- TmNiGa2 (Cmcm): ML-r2SCAN intrinsic resistivity at 300 K 19.3 μΩ·cm